crystal & symmetry & system & functional & remark & result \\
\hline
SrMg3SiN4 & I41/a & Li on Mg's site & ML-r²SCAN with HSE06 band edges & further charges may be stable & acceptor ionization energy (-/0) 0.72 eV \\
LaGaO3(100)–K(110) interface & - & - & ML-r²SCAN+rVV10 with HSE06 band edges & - & Schottky barrier Φn 1.19 eV \\
La3Cd/a-Al2O3 interface & - & - & ML-DFT-r2SCAN & a learned potential made the glass; this method failed a lab check & effective metal work function 3.40 eV \\
Sr3Ca3Se4P2 & P-62m & - & ML-r²SCAN and r²SCAN+rVV10 & - & high-frequency dielectric constant ε∞ 5.55 \\